Calculated results with some random noise added

We ran approximate HSE06 on the Ga–Pt complex (Ga(Si)–Pt(Si)) in diamond cubic elemental silicon and found that its binding energy for Ga(Si)^1- + Pt(Si)^0 ⇌ (Ga(Si)–Pt(Si))^1- (> 0 is attractive) is 0.23 eV.
When a vacancy of Sc next to interstitial H in cubic Sc2O3 (Ia-3) is calculated with approximate HSE06 (remark: the host may rearrange around v_Sc–H_i(+2); the host may rearrange around v_Sc(+1)), the binding energy for V(Sc)^1+ + H(i)^1+ ⇌ (V(Sc)–H(i))^2+ (> 0 is attractive) is 0.69 eV.
When Ge on Al's site next to a vacancy of Al in α-Al2O3 (R-3c) is calculated with approximate HSE06 (remark: Ge_Al–v_Al can rearrange into a lower defect; v_Al can rearrange into a lower defect), the binding energy for neutral pair from neutral constituents (> 0 is attractive) is 5.19 eV.
When N on C's site next to P on C's site in C (Fd-3m) is calculated with approximate HSE06, the binding energy for N(C)^1- + P(C)^1+ ⇌ (N(C)–P(C))^0 (> 0 is attractive) is 2.04 eV.
When the C–Sn complex (C(N)–Sn(Ga)) in alpha-gallium mononitride is calculated with approximate HSE06, the binding energy for neutral pair from neutral constituents (> 0 is attractive) is 2.94 eV.
When Y on Al's site next to interstitial H in wurtzite AlN (P63mc) is calculated with approximate HSE06, the binding energy for Y(Al)^0 + H(i)^1- ⇌ (Y(Al)–H(i))^1- (> 0 is attractive) is 0.19 eV.
We ran approximate HSE06 on the Sc–Li complex (Sc(Hf)–Li(i)) in monoclinic hafnium(IV) oxide (P2_1/c) and found that its binding energy for Sc(Hf)^0 + Li(i)^1+ ⇌ (Sc(Hf)–Li(i))^1+ (> 0 is attractive) is 0 eV.
When the B–B complex (B(Si)–B(Si)) in β-trisilicon tetranitride (P6_3/m) is calculated with approximate HSE06, the binding energy for Fermi energy at the conduction band edge (> 0 is attractive) is -0.11 eV.
When the La–vacancy complex (La(Zr)–V(O)) in zircon-type ZrSiO4 is calculated with approximate HSE06, the binding energy for neutral pair from neutral constituents (> 0 is attractive) is 3.35 eV.
We ran approximate HSE06 on the F–O complex (F(i)–O(i)) in zincblende Si0.5Ge0.5 (ordered alloy phase) (remark: F_i(+1) can rearrange into a lower defect; F_i can rearrange into a lower defect) and found that its binding energy for F(i)^1+ + O(i)^0 ⇌ (F(i)–O(i))^1+ (> 0 is attractive) is 0.49 eV.
When the C–Sn complex (C(O)–Sn(Si)) in quartz (silicon(IV) oxide) (P3_221) is calculated with approximate HSE06 (remark: C_O–Sn_Si(+2) may not be converged; the host may rearrange around C_O–Sn_Si(+2)), the binding energy for C(O)^2+ + Sn(Si)^0 ⇌ (C(O)–Sn(Si))^2+ (> 0 is attractive) is 2.81 eV.
We ran approximate HSE06 on Sr on La's site next to a vacancy of O in hexagonal La2O3 (P-3m1) and found that its binding energy for Sr(La)^1- + V(O)^2- ⇌ (Sr(La)–V(O))^3- (> 0 is attractive) is -0.16 eV.
When a vacancy of C next to a vacancy of C in 3C-SiC (F-43m) is calculated with approximate HSE06, the binding energy for V(C)^0 + V(C)^1+ ⇌ (V(C)–V(C))^1+ (> 0 is attractive) is 1.43 eV.
We ran approximate HSE06 on the In–Mg complex (In(Ga)–Mg(Ga)) in zincblende gallium monoarsenide and found that its binding energy for Fermi energy at the valence band edge (> 0 is attractive) is 0 eV.
We ran approximate HSE06 on the Mg–N complex (Mg(Zn)–N(O)) in indium gallium zinc oxide (InGaZnO4) (P2/m) (ordered alloy phase) and found that its binding energy for Mg(Zn)^0 + N(O)^0 ⇌ (Mg(Zn)–N(O))^0 (> 0 is attractive) is -0.62 eV.
We ran approximate HSE06 on Cl on O's site next to Si on Zr's site in monoclinic ZrO2 (P21/c) (remark: some electrons of Si_Zr(-2) may be the host's own) and found that its binding energy for Cl(O)^1+ + Si(Zr)^2- ⇌ (Cl(O)–Si(Zr))^1- (> 0 is attractive) is 1.35 eV.